Machine-learning estimates for known or invented materials (not first-principles results):

ML-r2SCAN with spin–orbit coupling gives Rb₂CsPaO₆ (I4/mmm) a spin-orbit-induced spin splitting in the conduction band of 0.0 meV.
ML-r2SCAN with spin–orbit coupling gives Ba₅OS₄ (I4) a spin-orbit-induced spin splitting in the conduction band of 0.0 meV.
ML-r2SCAN with spin–orbit coupling predicts that Ag₂BiGaS₄ (Pmn2₁) has a spin-orbit-induced spin splitting in the conduction band of 58.5 meV.
ML-r2SCAN with spin–orbit coupling gives SbSnO₂F (P2₁/m) a spin-orbit-induced spin splitting in the conduction band of 0.0 meV.